Rough figures, taken from calculations and perturbed at random

Q: What does approximate HSE06 give for the C_O-Y_Hf pair in monoclinic HfO2 (space group P21/c)?
A: The pair binding energy at total charge +2 is 1.54 eV.